README: all listed values are machine-learned estimates of what the stated method would give and should not be cited as calculations or measurements. Some random noise has been added.

Our ML-estimated r2SCAN meta-GGA estimate of the best-site segregation energy (interface minus semiconductor interior) for one Mg atom in place of a host Si atom at the interface of CoSi2 on Si(110) (remark: an idealized interface) is -2.39 eV.
For one Al atom in an interstitial position at an interface site in the Zn/Si(110) stack (remark: an idealized interface), the ML-estimated r2SCAN meta-GGA segregation energy (energy change on moving the dopant from inside the semiconductor to its most stable interface site) is about -2.08 eV.
In the case of a single Co interstitial at the boundary between SiGe(001) and a film of amorphous La0.6Sc0.4O1.5 (remark: an idealized interface; a learned potential made the glass), the segregation energy (minimum dopant energy over interface sites minus its energy within the semiconductor) from ML-estimated r2SCAN meta-GGA is -1.4 eV.
In the case of O at an interstitial site at the interface that SiGe(110) forms with YGe (remark: an idealized interface), the dopant segregation energy from ML-estimated r2SCAN meta-GGA is -3.49 eV.
